Compound & Symmetry & Functional & Electron effective mass m* [m_0] \\
\hline
Mg$_5$Ag$_2$Sb$_4$ & I$\bar{4}$ & ML-r²SCAN & 0.186 \\